Within ML-r2SCAN+rVV10, a fcc Cu (111)/C54 RuAl₂ (111) stack (remark: this method failed a lab check) is found to have a work of separation (WoS) of 2.84 J m⁻².
Within ML-r2SCAN+rVV10, a cubic PbTe (100)/orthorhombic PdS₂ (001) stack (remark: this method failed a lab check) is found to have a work of separation (WoS) of 0.42 J m⁻².
Within ML-r2SCAN+rVV10, a wurtz-stannite AgCd₂GaS₄ (010)/cubic TiW (111) [bcc (111)] stack (remark: this method failed a lab check) is found to have a work of separation (WoS) of 3.10 J m⁻².
Within ML-r2SCAN+rVV10, a face-centered cubic Pt (100)/body-centered cubic W (100) stack (remark: this method failed a lab check) is found to have a work of separation (WoS) of 6.14 J m⁻².
Within ML-r2SCAN+rVV10, a MgCu2-type NdPt₂ (100)/tetragonal Mo₂N (001) stack (remark: this method failed a lab check) is found to have a work of separation (WoS) of 2.92 J m⁻².
a tetragonal Cs₂HgO₂ (101)/cubic Si (110) stack, fit 2 was studied in ML-r2SCAN+rVV10 (remark: this method failed a lab check), where its work of separation (WoS) equals 0.33 J m⁻².
Within ML-r2SCAN+rVV10, a trigonal La₂O₂S (01-11)/cubic GaAs (110) stack, fit 2 (remark: this method failed a lab check) is found to have a work of separation (WoS) of 0.64 J m⁻².
a rhombohedral As (0001)/cubic In₂O₃ (100) stack was studied in ML-r2SCAN+rVV10 (remark: this method failed a lab check), where its work of separation (WoS) equals 1.03 J m⁻².
Within ML-r2SCAN+rVV10, a rhombohedral Ga₇Te₁₀ (01-12)/orthorhombic HfGeTe₄ (010) stack (remark: this method failed a lab check) is found to have a work of separation (WoS) of 0.27 J m⁻².
a P-Ti₃AlC (111)/tetragonal SnO₂ (100) stack was studied in ML-r2SCAN+rVV10 (remark: this method failed a lab check), where its work of separation (WoS) equals 4.90 J m⁻².
a FeB-type TiB (001)/cubic SrS (100) stack was studied in ML-r2SCAN+rVV10 (remark: this method failed a lab check), where its work of separation (WoS) equals 1.21 J m⁻².
Within ML-r2SCAN+rVV10, a L12 Ni₃Si (110)/hexagonal MnSb (10-10) stack, fit 2 (remark: this method failed a lab check) is found to have a work of separation (WoS) of 2.93 J m⁻².
Within ML-r2SCAN+rVV10, an orthorhombic Ni₂Si (001)/tetragonal Ta₅Ge₃ (211) stack (remark: this method failed a lab check) is found to have a work of separation (WoS) of 4.10 J m⁻².
Within ML-r2SCAN+rVV10, a tetragonal SrWO₄ (001)/orthorhombic Sr₂Sn (100) stack (remark: this method failed a lab check) is found to have a work of separation (WoS) of 0.67 J m⁻².
a pyrite-type PtAs₂ (100)/rhombohedral Ga₂O₃ (01-12) stack was studied in ML-r2SCAN+rVV10 (remark: this method failed a lab check), where its work of separation (WoS) equals 1.14 J m⁻².
a body-centered cubic Na (111)/trigonal PdSe₂ (0001) stack was studied in ML-r2SCAN+rVV10 (remark: this method failed a lab check), where its work of separation (WoS) equals 1.37 J m⁻².